# Predictions of a model fitted to DFT for known or invented materials (not simulated directly)

Ti7SiBi4O20 [P4/mmm] by ML-r2SCAN+U → formation energy -2.69 eV/atom